Estimates, from a fitted model

ML-estimated fundamental band gap [electronvolts]:
KTi1.9V0.1F7 5.14
Mg0.52Mn0.48GeN2 2.81
Ga2SiGeS6 2.83
CsScO2 4.90
RbMgAsO4 5.53
rhombohedral CuPt(GdO3)2 [No. 148] 1.76
Ni3Se2Cl2 1.29
Cr0.01Fe1.99O3 2.16
Tl2Zn3Te4 1.39
BiS3 1.05
Cs2Zn3S4 3.98
monoclinic Cs0.54K2.46Nb2S12Cu [No. 14] 1.73
RhSbO3 1.51
Mn0.5Zn0.5SiN2 3.78
hexagonal Dy3GaBiSe7 [No. 173] 1.44
KP3PbO9 4.84
Ga1.6Cu0.4S2.5 2.54
Sr2Nb2S0.08O6.92 3.78
Y3TlSbSe7 1.28
C2O5 7.19
CsCo(SnSe3)2 1.43
Fe2MoS6 1.17
Eu0.95Sr0.05Cd2Sb2 0.51
Cu0.9Cd0.1Br2 1.65